Estimated by a model fitted to DFT

- β-Ga2O3, single Ga atom replacing O with a vacancy on the O sublattice as its nearest neighbour: ML-predicted HSE06 (remark: shallow levels aren't counted) +7/+5 charge-state transition energy above the VBM 0.87 eV